Estimated by a model fitted to DFT

crystal, symmetry, system, method, result
β-Ga2O3, -, "complex of a Li_Ga substitution and an extra, interstitial F atom", estimated HSE06, reaction energy gain for Li_Ga(-1) + F_i(0) → Li_Ga–F_i(-1) 1.43 eV
HfSiO4, I41/amd, nearest-neighbour pair of the Cl_i defect and an extra H atom between lattice sites, estimated HSE06, binding energy of the complex formed via Cl_i(-1) + H_i(+1) → Cl_i–H_i(0) 1.38 eV